Estimates, from a fitted model

# ML-estimated C_11 [GPa]; ML-estimated Debye temperature Θ_D [K]; ML-estimated heat of formation [eV/at.]; ML-estimated thermal conductivity [W/(cm K)]; ML-estimated polycrystalline bulk modulus [GPa]
AsRhO4 | 266 450 -1.19 0.12 126
PbMg0.71Nb0.29O3 | 175 360 -2.04 0.017 114
Cd0.95Mg0.05 | 85 190 -0.01 0.61 47.1
Sr2RhSi3 | 143 330 -0.66 0.11 65
cubic W3Sb6.5Te0.5 (Im-3m) | 187 260 0.02 0.038 117
CaLu2Sc6B2O16 | 295 550 -3.68 0.032 171
BaGd2Si2 | 92 240 -0.69 0.022 47.6
GdSbO3 | 142 300 -2.67 0.022 79
F2 | 6.3 160 -0.22 0.023 4.01
Cs3La0.85Pr0.15Cl6 | 32.4 140 -2.44 0.0059 15.0
Ag3H2Br5 | 28.6 130 -0.44 0.0039 19.8
Al3CuEr2 | 162 350 -0.51 0.20 88
Sm0.99Ho0.01 | 61 170 -0.03 0.08 37.3
Nd3Bi5O12 | 112 280 -2.20 0.013 71
Zr2In0.82Fe0.18 | 159 270 -0.35 0.075 103
GdErGe2O7 | 220 390 -2.89 0.027 134
EuRu (F-43m) | 108 190 -0.10 0.14 76
Y7Ni3Pt2 | 97 200 -0.67 0.014 74
In12LaNi4 | 134 250 -0.29 0.26 80
GdTi0.96Nb0.04O3 | 275 460 -3.55 0.038 162
PdNbTi | 233 300 -0.36 0.22 167
ZnRu | 274 380 -0.07 0.51 186
CsRbCl2 | 36.9 160 -2.27 0.009 17.1
SiC2 | 557 1200 -0.16 3.2 240
Ru2AlGa | 327 440 -0.50 0.66 217
Cs6InTe4Br | 24.1 110 -1.29 0.0041 13.2
Ti0.31Ni1.69 | 275 450 -0.28 0.28 197
Co9GeC3 | 303 440 -0.01 0.054 226
Nb0.95Ta0.05Ga0.98 | 262 380 -0.39 0.18 166
Mg0.99Mn0.01H2O2 | 159 580 -1.92 0.16 40.8
TbGaO3 (R-3c) | 315 510 -3.12 0.056 188
cubic GdMn (Pm-3m) | 87 240 -0.08 0.08 50